Estimates for ideal, clean interfaces

compound  functional  remark  work of separation [J/m²]
P-6m2 MoC(11-20) on Fm-3m Pb(111)  ML-estimated r²SCAN+rVV10  -  2.03
Sr₃BiN (110)/rhombohedral LaAlO₃ (112̄0) junction  ML-estimated r²SCAN+rVV10  -  1.07
AgScSe₂ (101̄0)/YCuS₂ (001) junction  ML-estimated r²SCAN+rVV10  -  0.85
SiC (100) [F4̄3m]/BaMg₂P₂ (0001) junction  ML-estimated r²SCAN+rVV10  -  2.35
Cmcm Nb2B3(010) on Pm-3m VIr3(110)  ML-estimated r²SCAN+rVV10  -  4.98
P-6m2 WN(0001) on F-43m AlSb(111)B  ML-estimated r²SCAN+rVV10  this method failed a lab check: work of separation  3.36
Mo₅Si₃ (110)/LaSn₃ (110) junction  ML-estimated r²SCAN+rVV10  -  2.61
Bi(0001) on TaB(111) (CrB structure)  ML-estimated r²SCAN+rVV10  this method has passed no lab check, and failed one on pairs that react  1.19